ML estimates for known or invented materials (not calculations):

crystal, symmetry, system, theory, remark, result
ZnS0.375Te0.625/ZnSe0.9375Te0.0625 on InP(110), -, -, ML-HSE06 + SOC, this method failed a lab check, valence band offset Ev(ZnS₀.₃₇₅Te₀.₆₂₅) − Ev(ZnSe₀.₉₃₇₅Te₀.₀₆₂₅) 0.39 eV
triclinic Li₂Y₂SnHgGe₂Te₉, No. 2, -, ML-HSE06 hybrid DFT, -, predicted energy band gap 0.92 eV
amorphous Fe29Co38B23Si10, -, -, ML-r2SCAN meta-GGA, a learned potential made the glass, formation energy -0.07 eV per atom
monoclinic Ag₂CdSiSeS₃, No. 8, -, ML-r2SCAN meta-GGA, without LO-TO splitting, top zone-centre optical mode 496 cm⁻¹
amorphous Si88Y12 oxide, -, -, ML-r²SCAN+rVV10, a learned potential made the glass, elastic modulus 68 GPa
tetragonal Tl₄Cu₆Ag₅As₅Se₂₀, No. 123, -, ML-r2SCAN meta-GGA, -, electronic dielectric permittivity εel (r2SCAN meta-GGA) 10.7
Sr(111) in contact with Li₂O(111) (antifluorite structure), -, -, ML-r²SCAN+rVV10 with HSE06 band edges, -, n-type barrier height 3.60 eV
Sn(100) in contact with GeO₂(101) (rutile structure), -, -, ML-r²SCAN+rVV10, this method failed a lab check, interfacial work of separation 0.96 J/m²
rhombohedral Fr₂CaZn₃F₁₂, No. 166, -, ML-HSE06 hybrid DFT, -, predicted energy band gap 0.00 eV
hexagonal Mg₁₅Mo, No. 187, "paired Mo-on-Mg and Mg-on-Mo antisites, charge: 0", ML-r2SCAN meta-GGA, -, antisite pair formation energy (nearby sites) 0.87 eV
monoclinic MgV₈O₂₀, No. 6, -, ML-HSE06 hybrid DFT, -, predicted energy band gap 1.09 eV
orthorhombic LuOsO₄, No. 63, -, ML-r2SCAN meta-GGA, -, heat of formation -2.21 eV per atom